A fitted model's guesses for possibly hypothetical materials (not calculations)

ML-DFT (r2SCAN) run on CdGaIr(110) slab (space group Pmmm) finished: vacuum work function = 4.1 eV
ML-r2SCAN+rVV10 with HSE06 band edges run on Y2SiO5 (20-1)/Sb2S3 (101) junction finished: band offset VBM(film) − VBM(substrate) = -2.1 eV
ML-r2SCAN+rVV10 with HSE06 band edges run on monolayer ZrSe2 on Pt3Sn(111) (remark: this method failed a lab check) finished: n-SBH = 0.3 eV
ML-DFT (r2SCAN) run on Cs2HfTe3 (space group Cmcm) finished: ε∞ (r2SCAN) = 5.5